Estimated by a model fitted to DFT

compound; functional; remark; work of separation [J/m²]
Fd-3m LiGa(111) on F-43m CuCl(110); ML-estimated r2SCAN+rVV10; this method failed a lab check: work of separation; 0.9
BaMoO₃(100) deposited on In₄Se₃(100); ML-estimated r2SCAN+rVV10; this method failed a lab check: work of separation; 1.1
P63/mmc Ru(0001) on P63/mmc Ti2GaC(0001); ML-estimated r2SCAN+rVV10; -; 5.6
TaGe₂(0001) deposited on SrSn₂As₂(0001); ML-estimated r2SCAN+rVV10; -; 1.2
MnPt(110) deposited on La₂O₂Te(103); ML-estimated r2SCAN+rVV10; this method failed a lab check: work of separation; 1.4
Os(0001) deposited on Ti₅Si₃(101̄0); ML-estimated r2SCAN+rVV10; this method has passed no lab check, and failed one on pairs that react; 5.5
Fm-3m Pt(110) on R3m InGaZnO4(11-20); ML-estimated r2SCAN+rVV10; this method failed a lab check: work of separation; 2.1
Pt(100) deposited on TaNi₂(001); ML-estimated r2SCAN+rVV10; -; 5.1
α-W(110) deposited on ZnSe(110); ML-estimated r2SCAN+rVV10; this method failed a lab check: work of separation; 2.1
P63/m Si3N4(10-10) on P63/mmc Na3P(10-10); ML-estimated r2SCAN+rVV10; -; 1
Pd₂B(101) deposited on Ba₃As₂O₈(011̄2); ML-estimated r2SCAN+rVV10; this method failed a lab check: work of separation; 0.6
P63/mmc Ta4AlC3(0001) on Fd-3m HfW2(100); ML-estimated r2SCAN+rVV10; -; 4.9
CuPN₂(101) deposited on NaI(100); ML-estimated r2SCAN+rVV10; -; 0.9
Ca(111) on GeO2(100) (rutile structure); ML-estimated r2SCAN+rVV10; this method failed a lab check: a work of adhesion's change between two substrates; 2.5
Mg(0001) deposited on PdGe(101); ML-estimated r2SCAN+rVV10; -; 2.1
ZrCoBi(110) deposited on ScVO₄(100); ML-estimated r2SCAN+rVV10; -; 1.5